# Neural-network predictions for real and hypothetical materials

| compound | space group | system | theory | remark | result |
|---|---|---|---|---|---|
| MnZrGeO$_{6}$ | Pcca | - | ML-r2SCAN+U | - | modulus of elasticity in shear 121 GPa |
| Mo$_{3}$PtN (110) | Pm$\bar{3}$m | - | ML-r²SCAN | - | surface energy σ 2.5 J/m^2 |
| YI$_{3}$ (101) | Pnma | - | ML-r²SCAN | - | E$_{vac}$ − E$_{VBM}$ 6.6 eV |
| NaPbLaF6 | Cmce | - | ML-r²SCAN | - | hole eff. mass 3 m_e |
| MgPuCl$_{6}$ | C2/m | - | ML-r2SCAN+rVV10 | - | electron effective mass 14 m_e |
| LiInTe$_{2}$ | Pmc2$_{1}$ | - | ML-r2SCAN+rVV10 | - | static k value 9 |
| KHoS$_{2}$(0001)/MoSe$_{2}$(0001) interface | - | - | ML-r2SCAN+rVV10 with HSE06 band edges | 4f levels left out | VBO (KHoS$_{2}$ − MoSe$_{2}$) 0.9 eV |
| NaPa$_{3}$O$_{8}$ (111) | Pm$\bar{3}$m | - | ML-r²SCAN | - | E$_{vac}$ − E$_{VBM}$ 6.6 eV |
| amorphous Si$_{27.1}$Sr$_{5.7}$Y$_{2.9}$O$_{64.3}$ | - | - | ML-r²SCAN | a learned potential made the glass | estimated bandgap with tail states 4.5 eV |
| Ba10Y2Pu5Sb3O30 | P212121 | - | ML-r²SCAN | - | estimated band gap E$_{g}$ 1.1 eV |
| Ca$_{2}$Rh$_{3}$Ga$_{9}$ (010) | C2/c | - | ML-r2SCAN+D4 | - | WF 3.8 eV |
| Rh2Ag | P-3m1 | Ag and Rh on each other's sites, charge: 0 | ML-r²SCAN | - | site-exchange energy for two neighboring atoms 0.1 eV |